Surrogate-model predictions

La(111) on YSi(010) (CrB structure) | estimated r²SCAN+rVV10 (remark: this method has passed no lab check, and failed one on pairs that react) | work of separation W_sep 1.8 J m⁻²
Fm-3m ScAs(100) on P6/mmm MgB2(0001) | estimated r²SCAN+rVV10 | work of separation W_sep 2.3 J m⁻²
RbSmS2(0001) [R-3m]/Ba2ZrO4(001) [I4/mmm] stack | estimated r²SCAN+rVV10 | work of separation W_sep 0.2 J m⁻²
RhSi(111) [P213]/Be(0001) [P63/mmc] stack | estimated r²SCAN+rVV10 | work of separation W_sep 3.7 J m⁻²
P63/mmc CuS(0001) on Pm-3m HoRh(110) | estimated r²SCAN+rVV10 | work of separation W_sep 3.3 J m⁻²
Y5Ge3(10-10) [P63/mcm]/TiAlN2(001) [P4/mmm] [rock salt (100)] stack | estimated r²SCAN+rVV10 | work of separation W_sep 1.7 J m⁻²
SrAs(10-10) [P-62m]/InOF(101) [Fddd] stack | estimated r²SCAN+rVV10 | work of separation W_sep 2 J m⁻²
Co(110) [Fm-3m]/La2O3(01-11) [P-3m1] stack | estimated r²SCAN+rVV10 (remark: this method failed a lab check: work of separation) | work of separation W_sep 1.2 J m⁻²
TbMg(111) [Pm-3m]/CrSb(0001) [P63/mmc] stack | estimated r²SCAN+rVV10 | work of separation W_sep 2.4 J m⁻²
Sn-terminated Zr2SnC(0001) with a RuAl(110) overlayer | estimated r²SCAN+rVV10 (remark: this method has passed no lab check, and failed one on pairs that react) | work of separation W_sep 3.3 J m⁻²
Li(110) [Im-3m]/CaSnO3(0001) [R-3] stack | estimated r²SCAN+rVV10 (remark: this method failed a lab check: work of separation) | work of separation W_sep 1.2 J m⁻²
Fm-3m Al(111) on Pna21 MgGeN2(100) | estimated r²SCAN+rVV10 (remark: this method failed a lab check: work of separation) | work of separation W_sep 1.9 J m⁻²
Ga(111) [Cmce]/Sr2SnS4(100) [Ama2] stack | estimated r²SCAN+rVV10 (remark: this method failed a lab check: work of separation) | work of separation W_sep 0.8 J m⁻²
Pm-3m YbIn(111) on P6422 TaSi2(10-11) | estimated r²SCAN+rVV10 | work of separation W_sep 2.4 J m⁻²
CoPt(101) [P4/mmm]/TiSi2(021) [Cmcm] stack | estimated r²SCAN+rVV10 | work of separation W_sep 3.7 J m⁻²
CuAu(001) [P4/mmm]/CsAu(110) [Pm-3m] stack | estimated r²SCAN+rVV10 (remark: this method failed a lab check: work of separation) | work of separation W_sep 1.4 J m⁻²
SrF2(110) [Fm-3m]/KNbO3(100) [Amm2] stack | estimated r²SCAN+rVV10 | work of separation W_sep 0.4 J m⁻²
I-42d ZnSiAs2(101) on Pm-3m BaSnO3(110) | estimated r²SCAN+rVV10 | work of separation W_sep 0.9 J m⁻²
Cmcm YGe3(001) on P63/mmc Zr(0001) | estimated r²SCAN+rVV10 | work of separation W_sep 3.1 J m⁻²
W(110) [Im-3m]/YbPd(111) [Pm-3m] stack | estimated r²SCAN+rVV10 | work of separation W_sep 3.4 J m⁻²
BiOCl(001) with a CuZn(110) overlayer | estimated r²SCAN+rVV10 (remark: this method failed a lab check: a work of adhesion's change between two substrates) | work of separation W_sep 0.3 J m⁻²
Ir3Si4(100) [Pnma]/La2O2Te(101) [I4/mmm] stack | estimated r²SCAN+rVV10 (remark: this method failed a lab check: work of separation) | work of separation W_sep 1 J m⁻²
Pm-3m Ti3InN(111) on Pm-3m PdCu3(110) | estimated r²SCAN+rVV10 | work of separation W_sep 3.8 J m⁻²
SnS(100) [Pnma]/La2O2Te(103) [I4/mmm] stack | estimated r²SCAN+rVV10 | work of separation W_sep 0.5 J m⁻²